Approximate values from a learned model:

crystal  space group  system  functional  E_vac − EF [eV]
TiSn4C5  #87  (3 1 0) surface plane  ML-r²SCAN  4.42